# Output of a DFT surrogate for real and hypothetical materials (not first-principles results)

## Ta₈Lu₇TlO₃₂ (C2)
ML-r2SCAN results
hole effective mass: 6 m_0

## La14PdBr8Cl36 (P312)
ML-r2SCAN+rVV10 results
hole effective mass: 12 m_0